Estimates for ideal, clean interfaces

Formula & Method & Remark & Result \\
\hline
Ag(001) on top of M′-fergusonite-structured YTaO$_{4}$(−111) & ML-estimated r2SCAN+rVV10 & this method failed a lab check: a work of adhesion's change between two substrates & work of interfacial separation per unit area 0.66 J m-2 \\
ZrB$_{12}$(111) deposited on BaF$_{2}$(111) & ML-estimated r2SCAN+rVV10 & this method failed a lab check: work of separation & interface separation energy 0.7 J m-2 \\
LaH$_{2}$(110) deposited on La$_{2}$TiO$_{5}$(100) & ML-estimated r2SCAN+rVV10 & this method failed a lab check: work of separation & interface separation energy 1.72 J m-2 \\
TiAl(101) on top of TiSi$_{2}$(001) (C49 type) & ML-estimated r2SCAN+rVV10 & this method has passed no lab check, and failed one on pairs that react & work of interfacial separation per unit area 3.3 J m-2 \\
Re(0001) on top of C40-structured NbSi$_{2}$(11−21) & ML-estimated r2SCAN+rVV10 & this method has passed no lab check, and failed one on pairs that react & work of interfacial separation per unit area 4.77 J m-2 \\
LaSe(100) deposited on TmAu(111) & ML-estimated r2SCAN+rVV10 & - & interface separation energy 1.48 J m-2 \\
P63/mmc Zr(10-11) on P-3m1 Sc2C(0001) & ML-estimated r2SCAN+rVV10 & - & interface separation energy 2.74 J m-2 \\
Ag(111) on TaC(110) (rock salt structure) & ML-estimated r2SCAN+rVV10 & this method has passed no lab check, and failed one on pairs that react & work of interfacial separation per unit area 2.76 J m-2 \\
PtSi(011) deposited on Mn$_{3}$Ga(001) & ML-estimated r2SCAN+rVV10 & - & interface separation energy 3.02 J m-2 \\
hexagonal Si$_{3}$N$_{4}$(10-10) deposited on SrS(100) & ML-estimated r2SCAN+rVV10 & - & interface separation energy 1.27 J m-2 \\
Cu$_{6}$Sn$_{5}$(001) deposited on Zr$_{3}$Ge(100) & ML-estimated r2SCAN+rVV10 & - & interface separation energy 3.04 J m-2 \\
I41md NbAs(101) on Fm-3m Cu(110) & ML-estimated r2SCAN+rVV10 & - & interface separation energy 2.6 J m-2 \\